Values estimated by a neural network for possibly hypothetical materials (not calculations):

* Sr2Pd6Si (space group R-3m), (01-15) face: ML-r²SCAN surface energy γ 1.12 J m-2
* CaY2CoBi (space group P4/mmm): ML-r²SCAN+rVV10 estimated band gap E_g 0.00 eV
* Cu2ZnAs2Po3 (space group Amm2): ML-HSE06 estimated band gap E_g 0.00 eV
* ZrMo2 on Si(111): ML-r²SCAN with HSE06 band edges (remark: this method failed a lab check) electron injection barrier 0.30 eV